Estimates, from a fitted model

For each compound: ML-estimated band gap [eV]; ML-estimated melting point [K]; ML-estimated Young's modulus [gigapascals]
Ba2.55Sr0.45Ta5NO14 = 2.89 1985 209
CaCdSnS4 = 2.48 1201 49.3
NaSiAgHgS4 = 2.35 1032 38.9
magnesium germanium arsenide = 1.49 1056 71
Ge0.1Ba0.9Se0.94O0.06 = 2.52 1623 55
ZnAl2TeSe3 = 3.01 1454 63
Cl0.12Li1.88TeMoO6 = 3.92 941 58
NaEuGeTe4 = 1.08 916 24.1
H6PtI1.5Br4.5O20 = 2.47 507 33.4
Nd2Al0.33As0.6P0.4S5 = 2.39 1446 72
RbSb(SO4)2 = 4.62 779 35.5
K2Al2GeSe6 = 2.50 986 27.9
RbPb0.1Sn0.9I3 = 1.34 681 18.4
Tb4Al0.08Ga0.92SbS9 = 2.23 1478 79
InSb0.41P0.59 = 0.59 980 70
BaZrSe3 = 1.08 1707 67